Machine-learning estimates, not calculations

formula & method & remark & result \\
\hline
PtGe(001) on an YIr$_{2}$(100) substrate & ML-r2SCAN+rVV10 & - & interface separation energy 3.2 J m⁻² \\
PaN(100) on a Re(0001) substrate & ML-r2SCAN+rVV10 & - & interface separation energy 3.5 J m⁻² \\
Sr$_{2}$Sn(100) on a Ba$_{4}$Sb$_{2}$O(001) substrate & ML-r2SCAN+rVV10 & - & interface separation energy 0.97 J m⁻² \\
Mo$_{2}$GaC(10$\bar{1}$2) on a Nb$_{5}$B$_{6}$(010) substrate & ML-r2SCAN+rVV10 & - & interface separation energy 4.21 J m⁻² \\
NbP(101) on a CsAgO(101) substrate & ML-r2SCAN+rVV10 & this method failed a lab check: work of separation & interface separation energy 1.38 J m⁻² \\
SrPd$_{2}$(100) on a LaRh$_{2}$(100) substrate & ML-r2SCAN+rVV10 & - & interface separation energy 3.36 J m⁻² \\
Cu3Au(111) on ThO2(110) (fluorite structure) & ML-r2SCAN+rVV10 & this method failed a lab check: a work of adhesion's change between two substrates & work of interfacial separation per unit area 1.03 J m⁻² \\
Lu$_{2}$Si$_{2}$O$_{7}$(110) on a BaTe(100) substrate & ML-r2SCAN+rVV10 & - & interface separation energy 0.49 J m⁻² \\
Mo$_{5}$Si$_{3}$(110) on a Pb(110) substrate & ML-r2SCAN+rVV10 & - & interface separation energy 2.06 J m⁻² \\
V(100) on a LaRh$_{2}$(111) substrate & ML-r2SCAN+rVV10 & - & interface separation energy 3.34 J m⁻² \\
MnPt(101) on a SnO$_{2}$(100) substrate & ML-r2SCAN+rVV10 & this method failed a lab check: work of separation & interface separation energy 1.84 J m⁻² \\
BaS(100) on an Ag$_{2}$SiO$_{3}$(001) substrate & ML-r2SCAN+rVV10 & - & interface separation energy 1.21 J m⁻² \\